Estimated by a model fitted to DFT

formula; functional; remark; work of separation [J/m²]
Fd-3m LaNi2(100) on Fm-3m Ag(110); ML-r2SCAN+rVV10; -; 2.3
P-31c Ti3O(0001) on C2/m TaAs2(10-1); ML-r2SCAN+rVV10; -; 3.3
NbAs(103)/AgBr(110); ML-r2SCAN+rVV10; this method failed a lab check: work of separation; 0.8
Pd(111) in contact with N-ended Ta2N(11−21); ML-r2SCAN+rVV10; this method has passed no lab check, and failed one on pairs that react; 3
HgCdTe2(112) [zincblende (110)]/YFeO3(100); ML-r2SCAN+rVV10; -; 0.6
YB6(110)/SrIn2P2(10-10); ML-r2SCAN+rVV10; this method failed a lab check: work of separation; 1.1
Ta(110)/AlF3(0001); ML-r2SCAN+rVV10; this method failed a lab check: work of separation; 1.2
Ce(001) in contact with 4H-type SiC(10−10); ML-r2SCAN+rVV10; this method failed its lab check; 3.5
Ta2Se(001)/Pt2Ge3(001); ML-r2SCAN+rVV10; -; 0.8
MoP(10-10)/YCuO2(10-10); ML-r2SCAN+rVV10; this method failed a lab check: work of separation; 0.9
Au(111)/CuAl2(211); ML-r2SCAN+rVV10; -; 2.6
Fm-3m HoS(100) on Pnma NaMgF3(101); ML-r2SCAN+rVV10; this method failed a lab check: work of separation; 1.2
TiAl(001)/SrF2(111); ML-r2SCAN+rVV10; this method failed a lab check: work of separation; 0.7
MnPd(101)/BaNb4O6(100); ML-r2SCAN+rVV10; -; 2.4
HoHg(100)/K3OI(100); ML-r2SCAN+rVV10; this method failed a lab check: work of separation; 1.7
F-43m ZnS(110) on Pnma Ca3SiO(100); ML-r2SCAN+rVV10; -; 1.4